ML-r²SCAN+rVV10 with HSE06 band edges gives VP(10-10)/GaP(110) (remark: this method failed a lab check) a hole barrier of 1.09 eV.
ML-r²SCAN+rVV10 with HSE06 band edges gives NbO(110)/Mg2Sn(111) (remark: this method failed a lab check) a hole barrier of 0.08 eV.
ML-r²SCAN+rVV10 with HSE06 band edges predicts that LaRh(001)/BeAl2O4(010) (remark: this method failed a lab check) has a hole barrier of 5.10 eV.
ML-r²SCAN+rVV10 with HSE06 band edges predicts that VB2(10-11)/CuScO2(10-10) (remark: this method failed a lab check) has a hole barrier of 1.83 eV.
ML-r²SCAN+rVV10 with HSE06 band edges gives TiW(110) [bcc (110)]/InGa3N4(010) [wurtzite (11-20)] (remark: this method failed a lab check) a hole barrier of 2.12 eV.
ML-r²SCAN+rVV10 with HSE06 band edges predicts that TbTe(100)/Bi2GeTe4(0001) (remark: this method failed a lab check; 4f levels left out) has a hole barrier of 0.94 eV.
ML-r²SCAN+rVV10 with HSE06 band edges gives NiAs(10-10)/ZnSe(110) (remark: this method failed a lab check) a hole barrier of 1.22 eV.
ML-r²SCAN+rVV10 with HSE06 band edges predicts that MgAu(110)/AlP(110) (remark: this method failed a lab check) has a hole barrier of 1.45 eV.